Machine-learning estimates, not calculations

[ML-r2SCAN+rVV10] P6222 NbGe2(10-11) on a P2/c YTaO4(001) substrate (remark: this method failed a lab check: work of separation): ideal work of separation = 1.1 J/m²
[ML-r2SCAN+rVV10] Pmc21 InGaN2(010) [wurtzite (10-10)] on a F-43m ZnS(100) substrate: ideal work of separation = 1.6 J/m²
[ML-r2SCAN+rVV10] Pm-3m Ti3InN(111) on an I4/mcm Hf2Ge(112) substrate: ideal work of separation = 3.5 J/m²
[ML-r2SCAN+rVV10] Pm-3m TmTl(111) on a Fm-3m Rh2P(111) substrate: ideal work of separation = 3 J/m²